{"compound": "Ba₂XeO₆(01-12) surface", "space_group": "#164", "system": "from the bulk band edges", "method": "ML-r2SCAN+U", "ionization energy [eV]": 5.88}
{"compound": "Hf₈₇Mg₁₃ glass", "method": "ML-r2SCAN+rVV10", "remark": "a learned potential made the glass", "Young's modulus E [GPa]": 83}
{"compound": "CsRh(SeO4)2", "space_group": "P-3", "system": "at 300 K", "method": "ML-r2SCAN", "lattice thermal conductivity κl in the absence of isotopic disorder [W/m-K]": 1.77}
{"compound": "Y₃Au₃Bi₄", "space_group": "#156", "method": "ML-r2SCAN+rVV10", "formation energy from the elements [eV per atom]": -0.71}
{"compound": "Gd₃In₂GaSnGe₂", "space_group": "#119", "system": "paired Ge-on-In and In-on-Ge antisites, charge: 0", "method": "ML-r2SCAN", "formation energy of a close antisite pair [eV]": 0.36}
{"compound": "amorphous SiO2/HfO2 with an oxide layer of 75% Ta and 25% Y", "method": "ML-r2SCAN", "remark": "a learned potential made the glass; this method failed a lab check; the HfO2 is largely crystalline", "threshold voltage shift [V]": -0.167}
{"compound": "Ti₂InB₄", "space_group": "#44", "method": "ML-r2SCAN", "bulk modulus K [GPa]": 174}
{"compound": "Cs6K5Hg2Pd4F30", "space_group": "P4bm", "system": "(100) surface, from the bulk band edges", "method": "ML-HSE06", "ionization energy [eV]": 7.41}
{"compound": "Mg12Sc2Ti21N21", "space_group": "C2", "method": "ML-r2SCAN", "predicted bandgap [eV]": 0.00}
{"compound": "InAlP₂(110)/α-FeSi₂ interface", "method": "ML-r2SCAN", "interfacial energy [J m⁻²]": 1.76}
{"compound": "CdTe(001)/TiP interface", "method": "ML-r2SCAN", "interfacial energy [J m⁻²]": 1.03}
{"compound": "cubic Ta₃Al₂C(100) contact on rhombohedral KLaS₂(10-14)", "method": "ML-r2SCAN+rVV10 with HSE06 band edges", "remark": "this method failed a lab check", "φBn [eV]": 0.63}
{"compound": "Ca₂GaTaO₆", "space_group": "#225", "system": "Ta-on-Ga antisite (Ta_Ga)", "method": "ML-HSE06", "remark": "further charges may be stable", "acceptor ionization energy (0/−) [eV]": 4.97}
{"compound": "cubic CaO(100)/tetragonal MgF₂(110) interface", "method": "ML-r2SCAN+rVV10", "remark": "this method failed a lab check", "separation work [J m⁻²]": 0.52}
{"compound": "LaAgIn₃", "space_group": "#38", "method": "ML-r2SCAN", "shear modulus G [GPa]": 29.0}
{"compound": "VB₂S₄", "space_group": "#2", "system": "temperature: 300", "method": "ML-r2SCAN+rVV10", "average LTC at 300 K excluding isotope scattering, from r2SCAN Boltzmann transport calculations [W/m-K]": 39}
{"compound": "amorphous As₂₃Se₇₂Si₅", "method": "an ML model of a learned potential", "ρ [g/cc]": 4.04}
{"compound": "I4/mcm CoSn2(101) on P63/mmc Ru(0001), fit 4", "method": "ML-r2SCAN+rVV10", "remark": "this method failed a lab check", "separation work [J m⁻²]": 3.12}
{"compound": "NaLi₂AcAs₂(20-21) surface", "space_group": "#164", "method": "ML-r2SCAN", "surface energy [J m⁻²]": 0.69}
{"compound": "CuOF", "space_group": "#2", "method": "ML-r2SCAN", "effective hole mass [mₑ]": 2.91}
{"compound": "Rh₇AsTe₈", "space_group": "#225", "method": "ML-r2SCAN+rVV10", "formation energy from the elements [eV per atom]": -0.36}
{"compound": "RbAcTiSe₄", "space_group": "#11", "method": "ML-r2SCAN+rVV10", "me* [mₑ]": 2.21}
{"compound": "cubic VH₂(110) contact on orthorhombic Sr₂Nb₂O₇(010), coincidence cell 2", "method": "ML-r2SCAN+rVV10 with HSE06 band edges", "remark": "this method failed a lab check", "φBn [eV]": -0.01}
{"compound": "Zn(0001)/BiOCl(001) (matlockite structure)", "method": "ML-r2SCAN+rVV10 with HSE06 band edges", "φBn [eV]": -0.02}
{"compound": "Ca₃Sc₆Cr₄Si₄O₂₅", "space_group": "#3", "method": "ML-r2SCAN+U", "me* [mₑ]": 9.6}
{"compound": "AlGaAs (Al content 62.5%)/Al₀.₃₁₂₅Ga₀.₆₈₇₅As₀.₈₇₅P₀.₁₂₅ interface, pseudomorphic on GaAs(001)", "method": "ML-HSE06 with spin–orbit coupling", "remark": "this method failed a lab check", "band offset CBM(Al₀.₃₁₂₅Ga₀.₆₈₇₅As₀.₈₇₅P₀.₁₂₅) − CBM(Al₀.₆₂₅Ga₀.₃₇₅As) [eV]": 0.00}
{"compound": "TaNb₂Bi₈Te₁₅", "space_group": "#186", "method": "ML-r2SCAN+rVV10", "predicted bandgap [eV]": 0.00}
{"compound": "rhenium (Re)", "space_group": "#194", "system": "arsenic dissolved at low concentration", "method": "ML-r2SCAN", "solution energy relative to the elemental solute [eV]": 1.27}
{"compound": "cubic hafnium tungstate", "system": "Hf-site Gd (Gd_Hf)", "method": "ML-HSE06", "remark": "further charges may be stable; 4f levels left out", "acceptor ionization energy (0/−) [eV]": 0.95}
{"compound": "Ta₂WO₈", "space_group": "#8", "method": "ML-r2SCAN", "me* [mₑ]": 0.93}
{"compound": "cubic RuS₂(100) deposited on β-BeO₂H₂(001)", "method": "ML-r2SCAN+rVV10 with HSE06 band edges", "band offset VBM(RuS₂) − VBM(BeO₂H₂) [eV]": 3.08}
{"compound": "Tl(0001) on ZrSi(210) (FeB structure)", "method": "ML-r2SCAN+rVV10", "remark": "this method failed a lab check", "ideal work of separation (W_sep) [J m⁻²]": 1.27}